Task: estimate the ML-r²SCAN result for Ca2NbIrF12 in P-1.
Answer: vib. free energy (200 K) 35.3 meV atom⁻¹